Surrogate-model predictions

| crystal | theory | remark | work of separation [J/m²] |
|---|---|---|---|
| P63/mmc K3Sb(0001) on P-3m1 MgO2H2(0001) | ML-estimated r2SCAN+rVV10 | - | 0.4 |
| cubic silver hexafluoroantimonate (100)/tetragonal barium hydride iodide (001) | ML-estimated r2SCAN+rVV10 | - | 0.4 |
| I4/mcm CuAl2(110) on P63mc CuI(0001)B | ML-estimated r2SCAN+rVV10 | this method failed a lab check: work of separation | 0.3 |
| F-43m ZnTe(111)A on F-43m BN(111)A | ML-estimated r2SCAN+rVV10 | - | 1.3 |
| cubic strontium titanate (110)/orthorhombic bismuth sulfide (100) | ML-estimated r2SCAN+rVV10 | - | 0.7 |
| rhombohedral cadmium cyanamide (01-12)/orthorhombic strontium carbonate (101) | ML-estimated r2SCAN+rVV10 | - | 0.6 |
| hexagonal LaZn5(0001)/hexagonal YGa2(0001) | ML-estimated r2SCAN+rVV10 | - | 2.6 |
| I4/mmm Pt2Si(101) on Fm-3m Pb(100) | ML-estimated r2SCAN+rVV10 | - | 1.9 |